Output of a DFT surrogate for real and hypothetical materials (not calculations):

an ML model of a dielectric-dependent hybrid + SOC run on La0.5Bi0.5Al0.75Sc0.25O3/BaTi0.75Sn0.25O3 heterojunction (substrate: Ba0.5Sr0.5ZrO3(001)) (remark: this method failed a lab check) finished: E_v(La0.5Bi0.5Al0.75Sc0.25O3) - E_v(BaSn0.25Ti0.75O3) = 0.25 eV
an ML model of a dielectric-dependent hybrid + SOC run on Pb0.5Ba0.5SnO3/BiLuO3 heterojunction (substrate: SrTiO3(001)) (remark: this method failed a lab check) finished: E_v(Ba0.5Pb0.5SnO3) - E_v(BiLuO3) = -1.05 eV
an ML model of a dielectric-dependent hybrid + SOC run on KNbO3/La0.5Bi0.5Al0.25Sc0.75O3 heterojunction (substrate: SrTiO3(001)) (remark: this method failed a lab check) finished: E_v(KNbO3) - E_v(La0.5Bi0.5Al0.25Sc0.75O3) = -0.97 eV
an ML model of a dielectric-dependent hybrid + SOC run on Sr0.5Ca0.5Zr0.75Sn0.25O3/Na0.5K0.5SbO3 heterojunction (substrate: Ba0.5Sr0.5ZrO3(001)) (remark: this method failed a lab check) finished: E_v(Sr0.5Ca0.5Zr0.75Sn0.25O3) - E_v(K0.5Na0.5SbO3) = -0.28 eV
an ML model of a dielectric-dependent hybrid + SOC run on SrTi0.5Hf0.5O3/Sr0.5Ba0.5ZrO3 heterojunction (substrate: BaZrO3(001)) (remark: this method failed a lab check) finished: E_v(SrHf0.5Ti0.5O3) - E_v(Ba0.5Sr0.5ZrO3) = 0.36 eV
an ML model of a dielectric-dependent hybrid + SOC run on KNbO3/YSc0.5In0.5O3 on SrTiO3(001) (remark: this method failed a lab check) finished: E_v(KNbO3) - E_v(YSc0.5In0.5O3) = 0.12 eV
an ML model of a dielectric-dependent hybrid + SOC run on NaSbO3/La0.5Y0.5Al0.75Sc0.25O3 on SrHf0.25Ti0.75O3(001) (remark: this method failed a lab check) finished: E_v(NaSbO3) - E_v(La0.5Y0.5Al0.75Sc0.25O3) = -0.61 eV
an ML model of a dielectric-dependent hybrid + SOC run on PbSn0.25Zr0.75O3/LaScO3 heterojunction (substrate: Ba0.5Sr0.5HfO3(001)) (remark: this method failed a lab check) finished: E_v(PbZr0.75Sn0.25O3) - E_v(LaScO3) = 0.66 eV
an ML model of a dielectric-dependent hybrid + SOC run on CaSnO3/YInO3 heterojunction (substrate: LaAl0.75Sc0.25O3(001)) (remark: this method failed a lab check) finished: E_v(CaSnO3) - E_v(YInO3) = -1.08 eV
an ML model of a dielectric-dependent hybrid + SOC run on β-Ga1.5Al0.5O3/β-Al1.25In0.5Ga0.25O3 heterojunction (substrate: β-Al0.25In0.25Ga1.5O3(010)) (remark: this method failed a lab check) finished: E_v(β-Al0.5Ga1.5O3) - E_v(β-Al1.25In0.5Ga0.25O3) = 0.24 eV
an ML model of a dielectric-dependent hybrid + SOC run on β-Al0.75In0.5Ga0.75O3/β-Al1.25In0.25Ga0.5O3 on β-In0.5Ga1.5O3(001) (remark: this method failed a lab check) finished: E_v(β-Al0.75In0.5Ga0.75O3) - E_v(β-Al1.25In0.25Ga0.5O3) = 0.23 eV
an ML model of a dielectric-dependent hybrid + SOC run on Ca0.5Sr0.5SnO3/La0.5Y0.5Ga0.5Sc0.5O3 heterojunction (substrate: Sr0.5Pb0.5ZrO3(001)) (remark: this method failed a lab check) finished: E_v(Sr0.5Ca0.5SnO3) - E_v(La0.5Y0.5Ga0.5Sc0.5O3) = -0.66 eV
an ML model of a dielectric-dependent hybrid + SOC run on β-Al1.5In0.25Ga0.25O3/β-AlGaO3 heterojunction (substrate: β-Lu2O3(001)) (remark: this method failed a lab check) finished: E_v(β-Al1.5In0.25Ga0.25O3) - E_v(β-AlGaO3) = -0.19 eV
an ML model of a dielectric-dependent hybrid + SOC run on Pb0.5Ca0.5ZrO3/KTaO3 heterojunction (substrate: BiScO3(001)) (remark: this method failed a lab check) finished: E_v(Ca0.5Pb0.5ZrO3) - E_v(KTaO3) = 1.03 eV
an ML model of a dielectric-dependent hybrid + SOC run on Pb0.5Ca0.5GeO3/AgNbO3 heterojunction (substrate: BaTiO3(001)) (remark: this method failed a lab check) finished: E_v(Ca0.5Pb0.5GeO3) - E_v(AgNbO3) = 0.15 eV
an ML model of a dielectric-dependent hybrid + SOC run on SrSnO3/BaTi0.75Hf0.25O3 heterojunction (substrate: NdGaO3(001)) (remark: this method failed a lab check) finished: E_v(SrSnO3) - E_v(BaHf0.25Ti0.75O3) = -0.78 eV
an ML model of a dielectric-dependent hybrid + SOC run on BaSn0.25Hf0.75O3/SrSnO3 heterojunction (substrate: PbSnO3(001)) (remark: this method failed a lab check) finished: E_v(BaHf0.75Sn0.25O3) - E_v(SrSnO3) = 0.13 eV
an ML model of a dielectric-dependent hybrid + SOC run on β-Ga2O3/β-In0.5Al0.5GaO3 heterojunction (substrate: β-Ga2O3(−201)) (remark: this method failed a lab check) finished: E_v(β-Ga2O3) - E_v(β-Al0.5In0.5GaO3) = -0.41 eV
an ML model of a dielectric-dependent hybrid + SOC run on PbHfO3/KTaO3 on SrTiO3(001) (remark: this method failed a lab check) finished: E_v(PbHfO3) - E_v(KTaO3) = 1.10 eV
an ML model of a dielectric-dependent hybrid + SOC run on β-Ga1.75In0.25O3/β-In0.5Y1.5O3 heterojunction (substrate: β-Al1.25In0.25Ga0.5O3(010)) (remark: this method failed a lab check) finished: E_v(β-In0.25Ga1.75O3) - E_v(β-Y1.5In0.5O3) = -0.09 eV
an ML model of a dielectric-dependent hybrid + SOC run on CaSnO3/SrTiO3 heterojunction (substrate: SrHf0.5Sn0.5O3(001)) (remark: this method failed a lab check) finished: E_v(CaSnO3) - E_v(SrTiO3) = -1.10 eV
an ML model of a dielectric-dependent hybrid + SOC run on KTaO3/BaZrO3 on Ca0.5Pb0.5HfO3(001) (remark: this method failed a lab check) finished: E_v(KTaO3) - E_v(BaZrO3) = 0.29 eV
an ML model of a dielectric-dependent hybrid + SOC run on β-Al0.25Ga1.75O3/β-Ga2O3 on β-AlGaO3(010) (remark: this method failed a lab check) finished: E_v(β-Al0.25Ga1.75O3) - E_v(β-Ga2O3) = 0.04 eV
an ML model of a dielectric-dependent hybrid + SOC run on β-Ga2O3/β-Ga1.75Al0.25O3 heterojunction (substrate: β-AlIn0.25Ga0.75O3(−201)) (remark: this method failed a lab check) finished: E_v(β-Ga2O3) - E_v(β-Al0.25Ga1.75O3) = 0.01 eV
an ML model of a dielectric-dependent hybrid + SOC run on β-Al0.75Ga1.25O3/β-In2O3 on β-Al0.5Ga1.5O3(010) (remark: this method failed a lab check) finished: E_v(β-Al0.75Ga1.25O3) - E_v(β-In2O3) = -0.19 eV
an ML model of a dielectric-dependent hybrid + SOC run on NaSb0.5Ta0.5O3/Y0.5Bi0.5Al0.25Lu0.75O3 heterojunction (substrate: GdScO3(001)) (remark: this method failed a lab check) finished: E_v(NaTa0.5Sb0.5O3) - E_v(Y0.5Bi0.5Al0.25Lu0.75O3) = -1.59 eV
an ML model of a dielectric-dependent hybrid + SOC run on NaTaO3/SrTiO3 heterojunction (substrate: Ba0.5Pb0.5TiO3(001)) (remark: this method failed a lab check) finished: E_v(NaTaO3) - E_v(SrTiO3) = -0.43 eV
an ML model of a dielectric-dependent hybrid + SOC run on K0.5Ag0.5TaO3/BaZr0.5Sn0.5O3 on LaInO3(001) (remark: this method failed a lab check) finished: E_v(K0.5Ag0.5TaO3) - E_v(BaZr0.5Sn0.5O3) = 0.63 eV
an ML model of a dielectric-dependent hybrid + SOC run on PbSnO3/Ba0.5Pb0.5Hf0.75Ti0.25O3 heterojunction (substrate: PrScO3(001)) (remark: this method failed a lab check) finished: E_v(PbSnO3) - E_v(Ba0.5Pb0.5Hf0.75Ti0.25O3) = -0.03 eV
an ML model of a dielectric-dependent hybrid + SOC run on SrHfO3/PbTi0.75Sn0.25O3 heterojunction (substrate: Ba0.5Pb0.5TiO3(001)) (remark: this method failed a lab check) finished: E_v(SrHfO3) - E_v(PbSn0.25Ti0.75O3) = -1.37 eV
an ML model of a dielectric-dependent hybrid + SOC run on β-Ga2O3/β-In0.5Al1.5O3 heterojunction (substrate: β-Al0.25In0.25Ga1.5O3(−201)) (remark: this method failed a lab check) finished: E_v(β-Ga2O3) - E_v(β-Al1.5In0.5O3) = 0.12 eV
an ML model of a dielectric-dependent hybrid + SOC run on Sr0.5Pb0.5SnO3/KTa0.25Nb0.75O3 on SrTiO3(001) (remark: this method failed a lab check) finished: E_v(Sr0.5Pb0.5SnO3) - E_v(KTa0.25Nb0.75O3) = 0.74 eV